Output of a DFT surrogate for possibly hypothetical materials (not simulated directly).

| Formula | Theory | Remark | Electron barrier [eV] |
|---|---|---|---|
| Fm-3m TiN(100) on F-43m GaAs(110), fit 4 | ML-r2SCAN+rVV10 with HSE06 band edges | this method failed a lab check | 0.78 |
| film of Pnma Ni3B(001) on F-43m AlP(110) | ML-r2SCAN+rVV10 with HSE06 band edges | this method failed a lab check | 0.76 |
| film of Pa-3 PdAs2(111) on P-6m2 GaSe(0001) | ML-r2SCAN+rVV10 with HSE06 band edges | this method failed a lab check | 0.46 |
| I4/mmm MoSi2(110) on P4/nmm CaHBr(001) | ML-r2SCAN+rVV10 with HSE06 band edges | this method failed a lab check | 1.27 |
| I41md NbP(101) on P-3m1 SrZn2P2(0001) | ML-r2SCAN+rVV10 with HSE06 band edges | this method failed a lab check | 0.64 |
| film of I4/mmm NbPd3(001) on P-4m2 CdZnTe2(100) [zincblende (110)] | ML-r2SCAN+rVV10 with HSE06 band edges | this method failed a lab check | 0.47 |
| Cmcm ScGe(010) on P-4m2 CdZnTe2(100) [zincblende (110)] | ML-r2SCAN+rVV10 with HSE06 band edges | this method failed a lab check | 0.57 |
| Cmcm ZrSi(001) on F-43m BeS(110) | ML-r2SCAN+rVV10 with HSE06 band edges | this method failed a lab check | 1.39 |
| P4/mbm Mo3B2(201) on Fd-3m Sr(111), fit 2 | ML-r2SCAN+rVV10 with HSE06 band edges | this method failed a lab check | 0.44 |
| film of P6/mmm TaB2(10-11) on I-42d AgAlSe2(101) | ML-r2SCAN+rVV10 with HSE06 band edges | this method failed a lab check | 0.88 |
| film of Fd-3m LuRh2(100) on Pnma Ba3GeO(010) | ML-r2SCAN+rVV10 with HSE06 band edges | this method failed a lab check | 0.64 |
| film of C2/m CoGe(100) on Fddd Sc2S3(001) | ML-r2SCAN+rVV10 with HSE06 band edges | this method failed a lab check | 0.35 |